# Learned estimates of DFT results for materials that may not exist (not calculations)

[ML-r2SCAN+rVV10] RbCdIrCl6 (P312): hole mass = 8 m_e
[ML-r²SCAN] YSc2N3 (P-3m1): electronic permittivity by r2SCAN = 10
[ML-r2SCAN+rVV10] TaTi2VRu2O14 (P21/c): energy of formation = -2.4 eV/atom
[ML-r2SCAN+rVV10] elemental bismuth-II, single gallium impurity atom: heat of solution from its element = 0.4 eV
[ML-r2SCAN+rVV10] bilayer Ca2Ac2Se5 (remark: this method failed a lab check): work of separation = 0.31 J/m²
[ML-r2SCAN+U] CoScF6 (R-3): mean electron mass = 18 m_e
[ML-r2SCAN+rVV10 with HSE06 band edges] AgMg(110) on MgO(110) (rock salt structure): electron barrier = 2.7 eV
[ML-r2SCAN+rVV10] Si0.38H0.62 glass (2.154 g/cm3) (remark: a learned potential made the glass): formation energy = 0.2 eV/atom
[ML-HSE06+D3] TeMoPdPt4C2S7 (P-1): estimated band gap = 0.8 eV
[an ML model of the study of adsorption in HSE06 (starting from r2SCAN's structures)] Sr3Al (Pmmn), (001) surface: adsorption energy of S by HSE06 = -3.1 eV
[ML-r²SCAN] crystalline Re on an a-HfO2 substrate, interfacial oxygen 4.5 nm⁻² (remark: a learned potential made the glass): unrelaxed work of separation = 2.0 J/m²
[ML-r2SCAN+rVV10] LaAgBi2(101) slab (P4/nmm): work function = 4.2 eV
[ML-HSE06] Cd2Mn2PSeSBr (Pc): estimated band gap = 2.3 eV
[ML-r2SCAN+U] CaTi4O8 (P-1): bulk modulus = 93 GPa
[ML-r2SCAN on a learned potential's paths] Sr3Y2Ge3O12 (Ia-3d), O vacancy hopping, ion charge: -2, path: the easiest: migration barrier = 0.7 eV
[ML-r²SCAN] ordered Zr0.5Ti0.5C(101) slab (P42/nnm): surface energy = 2.3 J/m2
[ML-r²SCAN] crystalline Ta3PdN4 on an a-Al2O3 substrate (remark: a learned potential made the glass; this method failed a lab check): effective work function = 5.0 eV
[ML-r²SCAN] Na2CdPbSe4 (I-42m): shear modulus = 8 GPa
[ML-r2SCAN+U] Sc3WO7 (P212121): hole mass = 10 m_e
[ML-r²SCAN] La4AuPd3 (Pmm2): plasma frequency = 4.3 eV
[ML-r2SCAN+rVV10 with HSE06 band edges] Fr2Zn3Ag2Ge2Te7 (Pnma), interstitial Ag, growth conditions most conducive to defect formation (remark: further charges may be stable): formation energy with Fermi level in mid gap = 0.9 eV
[ML-RPBE] BaPdGa(201) slab (P213): adsorption energy of S by RPBE = -2.0 eV
[ML-r2SCAN+rVV10] GaO0.53N0.65 glass (remark: a learned potential made the glass): density = 5.3 g/cm³
[ML-r2SCAN+rVV10] C18H12O2NiS2 (P21/c): hole mass = 6 m_e
[ML-r2SCAN+rVV10, averaged at 300 K] LaLuO3 (Pnma): mean hole mass = 1.8 mₑ
[ML-r2SCAN+rVV10] AgCl(100) (Fm-3m) with a NbN(10-12) (P-6m2) overlayer (remark: this method failed a lab check): work of separation = 2.5 J/m²
[ML-r²SCAN] HfSc7Co7Si (C2/m): energy of formation = -0.3 eV/atom
[ML-r²SCAN] ScAs contact to Si(100), with Ti segregation: interface energy = 1.0 J/m²
[ML-RPBE] Y2MgNi2(010) slab (Cmmm): adsorption energy of OH by RPBE = -1.8 eV
[ML-r²SCAN] ordered Mg0.5Zn2.5TiMoO8 (P-1): static permittivity = 26
[ML-r²SCAN] Ga4Fe3Ru2 (P-3m1): estimated band gap = 0.0 eV
[ML-r2SCAN+rVV10] KSc3S4 (R-3m), neutral Sc vacancy, Sc-rich: defect formation energy = 2.1 eV